None of the values below was calculated or measured; each is a machine-learned estimate of what the named method would yield. Some random noise has been added.

With exchange and correlation described by surrogate DFT-HSE06, the Eb (positive if bound) for neutral defects for the W_{Si}–Mn_{Si} complex in zinc-blende Si0.5Ge0.5 (alloy in an ordered configuration) is 1.0 eV.
In the surrogate DFT-r2SCAN description of a film of Sn(100) on Nb-terminated Nb₂AlC(0001) (211 MAX structure) with 11.0 Mn atoms per square nanometre at the interface (remark: not checked against measurements), the separation energy per unit area (after relaxation, impurity kept on the side that minimizes the energy) is 3.02 J/m^2.
Our surrogate DFT-HSE06 estimate of the binding energy (positive if they attract) (between neutral defects) for the (Ca_Ge–Ca_Ge) defect complex in Ge is about 2.4 eV.
Method: surrogate DFT-HSE06; property: binding energy (positive if they attract) (between neutral defects); structure: a vacancy of O next to P on La's site in rhombohedral LaAlO3 (R-3c); value: about 0.99 eV.
Within surrogate r2SCAN+rVV10, the interfacial work of separation for Ni(001) bonded to LiF(110) (rock salt structure) with O at a coverage of 1/3 ML in between (remark: this method failed a lab check: a work of adhesion's change between two substrates) comes to 0.7 J/m^2.
For V₃Ge on SiGe(110) with one Mn atom in an interstitial position at the interface (remark: an idealized interface), the surrogate DFT-r2SCAN energy of segregation (dopant at the optimal interface site minus dopant in the semiconductor) is -2.3 eV.
Property: relaxed work of separation; system: a layer of Cu(001) on a substrate of TaN-terminated Ta₂N(1̄21̄1) (ε-Fe2N structure) with 11.8 atoms/nm² of N sandwiched between them (remark: this method has passed no lab check, and failed one on pairs that react); surrogate r2SCAN+rVV10 value: 1.63 J/m^2.
Checked the surrogate DFT-r2SCAN segregation energy (best interface site versus semiconductor bulk, negative values favour pile-up) for Se occupying one Ge site at the junction of Lu₃Si₅ and Ge(110) (remark: an idealized interface) and got about -2.3 eV.
Note that the surrogate r2SCAN+rVV10 work of adhesion (energy per area to part the interface into relaxed surfaces, leaving the impurity where the energy is lower) for a layer of NiAl(110) on a substrate of WB(112) (α-MoB structure) with 4.3 atoms/nm² of Ti sandwiched between them (remark: this method has passed no lab check, and failed one on pairs that react) is 2.5 J/m^2.
For the dopant segregation energy (positive if the dopant prefers the semiconductor interior to every interface site) of Al at a site normally held by Si at an interface site in the Ni₃B/Si(110) stack (remark: an idealized interface), surrogate DFT-r2SCAN yields -1.2 eV.
